These calculated values have been blurred a little, so none is exact

Within approximate hybrid DFT (HSE06), niobium replacing hafnium adjacent to nitrogen replacing oxygen in baddeleyite-type hafnium oxide is found to have a binding energy E_b for n-type limit, E_F = E_c (positive if bound) of -0.16 eV.

Within approximate hybrid DFT (HSE06), As on Si's site next to Cl on C's site in 4H-SiC in P63mc is found to have a binding energy E_b for As_Si (q = +1) + Cl_C (q = +1) ⇌ (As_Si–Cl_C) (q = +2) (positive if bound) of 0.87 eV.

Within approximate DFT (r2SCAN), ruthenium hopping between interstitial positions in zinc-blende ZnSe (net charge 0, unpaired electrons: 2) is found to have a migration barrier for 3D diffusion of 0.91 eV.

Within approximate hybrid DFT (HSE06), an aluminum vacancy defect adjacent to yttrium replacing aluminum in α-alumina in R-3c (remark: the host may rearrange around Y_Al–v_Al(+3); Y_Al–v_Al(+2) can rearrange into a lower defect; the host may rearrange around Y_Al–v_Al(+2); Y_Al–v_Al can rearrange into a lower defect) is found to have a (+3/+2) defect level above the top of the valence band of 0.08 eV.

Within approximate hybrid DFT (HSE06), an oxygen vacancy defect adjacent to zirconium replacing yttrium in cubic yttrium oxide is found to have a (+1/0) defect level above the top of the valence band of 5.07 eV.

Within approximate hybrid DFT (HSE06), hydrogen at an interstitial site adjacent to a tin vacancy defect in cassiterite (tin dioxide) (remark: v_Sn–H_i(+1) can rearrange into a lower defect; the host may rearrange around v_Sn–H_i(+1); v_Sn–H_i can rearrange into a lower defect; v_Sn(0) can rearrange into a lower defect; the host may rearrange around v_Sn(0); v_Sn can rearrange into a lower defect) is found to have a binding energy E_b for Vac_Sn (q = 0) + H_i (q = +1) ⇌ (Vac_Sn–H_i) (q = +1) (positive if bound) of 1.24 eV.

Within approximate DFT (r2SCAN), chromium hopping between interstitial positions in wurtzite aluminum nitride (triply positive, unpaired electrons: 3) is found to have a ΔE_m for migration in the (0 0 1) plane of 2.28 eV.

Within approximate hybrid DFT (HSE06), the nitrogen self-interstitial adjacent to arsenic replacing nitrogen in hexagonal gallium nitride is found to have a binding energy E_b for neutral pair from neutral constituents (positive if bound) of -0.15 eV.